Output of a DFT surrogate for possibly hypothetical materials (not calculations)

Compound & Space group & Theory & Remark & Result \\
\hline
amorphous Ge50Al14Se36 & - & ML-r2SCAN+D3 & a learned potential made the glass & per-atom formation energy -0.29 eV per atom \\
In0.8125Ga0.1875P0.625Sb0.375–InxAl1−xAs (x = 0.3125) heterointerface on In0.25Ga0.75As(001) & - & ML-HSE06 + spin-orbit coupling & this method failed a lab check & band offset CBM(In0.3125Al0.6875As) − CBM(In0.8125Ga0.1875P0.625Sb0.375) 0.46 eV \\
Ba2BiTe4 & C2/m & ML-r2SCAN+rVV10 & - & E_form -1.20 eV per atom \\
BaSrTi2S6 & Pmc21 & ML-r2SCANh & - & electronic contribution to the dielectric constant 9.6 \\